Estimated by a model fitted to DFT

wurtzite BeO (P63mc), Ta on Be's site next to interstitial Cl | estimated hybrid DFT (HSE06) | binding energy for neutral defects (positive means attraction): 3.76 eV
beta-gallium oxide (C2/m, No. 12), F_O-I_O | ML-predicted hybrid DFT (HSE06) | binding energy for (F_O–I_O)^2+ formed from F_O^+ + I_O^+ (positive means attraction): -0.14 eV
alpha-germanium, Bi_Ge-N_i | ML-hybrid DFT (HSE06) | binding energy for (Bi_Ge–N_i)^0 formed from Bi_Ge^+ + N_i^- (positive means attraction): 0.75 eV
monoclinic HfO2 (P21/c), B on Hf's site next to interstitial N | ML-estimated hybrid DFT (HSE06) | binding energy for (B_Hf–N_i)^2+ formed from B_Hf^0 + N_i^2+ (positive means attraction): 3.41 eV